# Approximate values from a learned model for materials that may not exist

| crystal | space group | system | functional | remark | result |
|---|---|---|---|---|---|
| ScAgTeO | #4 | - | ML-r2SCAN+rVV10 | - | conduction-band effective mass 1.48 m_e |
| Sn₆Ge₉P₁₅Ir₁₀ | #75 | - | ML-r2SCAN, quasi-harmonic to first order | - | r²SCAN orientation-averaged coefficient of linear thermal expansion at 300 K 7.0 ppm/K |
| HgBeSe₂ | #72 | - | ML-hybrid DFT (HSE06) | - | estimated E_gap 1.69 eV |
| Nb₂TeSe₃ | #44 | - | ML-r2SCAN+rVV10 | - | ħω_p 1.87 eV |
| Nb₃SBr₃Cl₄ | #156 | - | ML-r2SCAN and r2SCAN+rVV10 | - | electronic dielectric constant 5.93 |
| FrVWO6 | P312 | - | ML-DFT (r2SCAN) | - | isotope-pure κph at T = 300 K, averaged over directions (BTE, r2SCAN) 1.44 W/m·K |
| Zr₃Ni₆Al₂ | #229 | - | ML-DFT (r2SCAN) | - | ħω_p 2.24 eV |
| Ca₂Zr₃PtO₁₀ | #4 | - | ML-r2SCAN, quasi-harmonic to first order | - | r²SCAN orientation-averaged coefficient of linear thermal expansion at 300 K 7.0 ppm/K |
| a-Al₀.₇₈Ge₀.₁₅La₀.₀₇O₁.₅₇ | - | - | ML-r2SCAN+rVV10 | a learned potential made the glass | E-modulus 136 GPa |
| NdBi₂O₄F | #123 | - | ML-DFT (r2SCAN) | - | static dielectric constant κ 35.3 |
| amorphous titanium oxynitride (N/(N+O) = 0.11) | - | - | ML-r2SCAN+rVV10 | a learned potential made the glass | formation energy per atom (E_form) -3.07 eV/atom |
| Nb3Pt4Si | I4/mmm | - | ML-DFT (r2SCAN) | - | enthalpy of formation -0.67 eV/atom |
| Mn₃Cr₂MoO₉ | #194 | - | ML-r2SCAN, quasi-harmonic to first order | - | r²SCAN orientation-averaged coefficient of linear thermal expansion at 300 K 6.1 ppm/K |
| FeAsO₄·H₂O | #15 | - | ML-r2SCAN+U | - | shear modulus G 41.5 GPa |
| Ca₃Sn₄ | #71 | - | ML-PBEsol with spin–orbit coupling | - | ρ(300 K) 49 μΩ-cm |
| HfZnN₂ | #122 | - | ML-DFT (r2SCAN) | - | shear modulus G 49.0 GPa |
| a-Hf₀.₇₁Ba₀.₁₇Si₀.₀₉B₀.₀₃O₁.₈₁ | - | - | ML-r2SCAN+rVV10 | a learned potential made the glass | mass density 7.73 g/cm^3 |
| a-Ga₀.₀₉Ge₀.₁₇As₀.₄₄Sb₀.₃ | - | - | ML-r2SCAN+rVV10 | a learned potential made the glass | formation energy per atom (E_form) 0.02 eV/atom |
| a-SiO₂/a-HfO₂ heterostructure with a ternary oxide interlayer of 50 cation% In and 50 cation% Y | - | - | ML-DFT (r2SCAN) | a learned potential made the glass; this method failed a lab check; the HfO2 is largely crystalline | threshold voltage shift -0.263 V |
| ScCoSn₅ | #123 | - | ML-DFT (r2SCAN) | - | ρ(300 K) 31.9 μΩ-cm |
| MnCd2In4Pb2 | P-1 | (011) surface | ML-DFT (PBEsol) | - | surface energy 0.55 J/m^2 |
| La6SnSb | C2 | (001) surface | ML-DFT (r2SCAN) | - | vacuum work function 2.86 eV |
| CsNiPd₁₄HS₂ | #1 | - | ML-DFT (r2SCAN) | - | enthalpy of formation -0.15 eV/atom |
| α-FeSi₂/AlN(0001) Schottky contact | - | - | ML-DFT (r2SCAN) | - | interfacial energy per unit area (γ_int) 1.77 J/m^2 |
| Sr₃Co₁₇CuPd₆(110) surface | #225 | - | ML-DFT (r2SCAN) | - | CH₃ adsorption energy (r2SCAN) 0.18 eV |
| Pb(001) bonded to Co-terminated CoSi(111) | - | - | ML-r2SCAN+rVV10 | this method failed a lab check | separation work 1.62 J/m^2 |
| BeZnGe₂As₄ | #82 | aluminum incorporated on the germanium sublattice, at the chemical potential limit most favorable to the defect | ML-r2SCAN with HSE06 band edges | further charges may be stable | defect formation energy with EF halfway between the VBM and CBM -0.23 eV |
| Cu₃P₈S₆Cl₃ | #62 | - | ML-DFT (r2SCAN) | - | enthalpy of formation -0.41 eV/atom |
| In₂Ti₅N₄ | #164 | neutral nitrogen vacancy defect, N-rich limit | ML-DFT (r2SCAN) | - | energy of formation 3.34 eV |
| Al₂TaO₄N | #62 | - | ML-hybrid DFT (HSE06) | - | electronic dielectric constant 3.99 |
| a-Ti₀.₆Ta₀.₄O₂.₂ deposited on 4H-SiC | - | - | ML-r2SCAN with hybrid band edges | a learned potential made the glass; this method failed a lab check | conduction-edge offset (barrier for electrons) -0.11 eV |
| Zn₃S₂O₈(SeO₃) | #12 | - | ML-r2SCAN+U | - | electronic dielectric constant 3.01 |